| formula | space group | case | method | four phonon percent of heat carrying phonons scattering |
|---|---|---|---|---|
| V(TeO₃)F | No. 14 | absolute temperature 300 K | ML-r2SCAN+U | 8.6 |
| Y₃Sc₂Sb₅S₂₀ | No. 3 | absolute temperature 300 K | ML-r2SCAN+rVV10 | 9.7 |
| YAlN₂ | No. 26 | absolute temperature 300 K | ML-r²SCAN | 2.73 |
| Ca₂MgCdSi₄As₈ | No. 1 | absolute temperature 300 K | ML-r²SCAN | 16.4 |
| Dy2Co(SO4)2(CrO3)2 | P-1 | at 300 K | ML-r2SCAN+U | 14.9 |
| Na₃SrGeN₃ | No. 148 | absolute temperature 300 K | ML-r²SCAN | 5.9 |
| K₃Mg₂Fe₂F₁₃ | No. 18 | absolute temperature 300 K | ML-r2SCAN+U | 17.9 |
| Mg₂InSbO₆ | No. 225 | absolute temperature 300 K | ML-r²SCAN | 10.3 |
| Tl₂Co(SO₄)₂(TeO₃)₂ | No. 2 | absolute temperature 300 K | ML-r2SCAN+U | 29.2 |
| RaMgVF₆ | No. 163 | absolute temperature 300 K | ML-r2SCAN+U | 13.1 |
| SiNi₁₅Br₃O₃F₂₄ | No. 15 | absolute temperature 300 K | ML-r2SCAN+U | 9.0 |
| Ca₆CoMnO₈ | No. 123 | absolute temperature 300 K | ML-r2SCAN+U | 10.9 |